Estimated by a model fitted to DFT

{"formula": "HfMo2(111)/CeO2(110) interface", "xc": "surrogate r2SCAN+rVV10", "remark": "this method failed a lab check: work of separation", "work of separation [J/m²]": 2.6}
{"formula": "TbHg(110)/YIr2(110) interface", "xc": "surrogate r2SCAN+rVV10", "work of separation [J/m²]": 3.58}
{"formula": "δ-NbN(100)/LaCuO3(10-14) interface", "xc": "surrogate r2SCAN+rVV10", "work of separation [J/m²]": 4.42}
{"formula": "MoC(10-10)/Cu2S(101) interface", "xc": "surrogate r2SCAN+rVV10", "remark": "this method failed a lab check: work of separation", "work of separation [J/m²]": 2.1}
{"formula": "P-3m1 Er2O2Se(01-11) on R-3m CaCN2(01-12)", "xc": "surrogate r2SCAN+rVV10", "work of separation [J/m²]": 0.74}
{"formula": "B6P(01-12)/Ge2ON2(100) interface", "xc": "surrogate r2SCAN+rVV10", "work of separation [J/m²]": 3.47}
{"formula": "IrF3(10-14)/MgS(100) interface", "xc": "surrogate r2SCAN+rVV10", "work of separation [J/m²]": 2.27}
{"formula": "tetragonal MoO2(101)/ZnSnSb2(110) interface", "xc": "surrogate r2SCAN+rVV10", "remark": "this method failed a lab check: work of separation", "work of separation [J/m²]": 1.04}
{"formula": "In(101) bonded to O-terminated PtCoO2(0001) (delafossite type)", "xc": "surrogate r2SCAN+rVV10", "remark": "this method has passed no lab check, and failed one on pairs that react", "work of separation [J/m²]": 2.79}
{"formula": "Cu2SnTe3(101)/Pt2Si3(0001) interface", "xc": "surrogate r2SCAN+rVV10", "work of separation [J/m²]": 1.5}
{"formula": "Cd(0001)/GaAs(111)B interface", "xc": "surrogate r2SCAN+rVV10", "remark": "this method failed a lab check: work of separation", "work of separation [J/m²]": 1.14}
{"formula": "Ta(100)/BaBr2(100) interface", "xc": "surrogate r2SCAN+rVV10", "remark": "this method failed a lab check: work of separation", "work of separation [J/m²]": 0.74}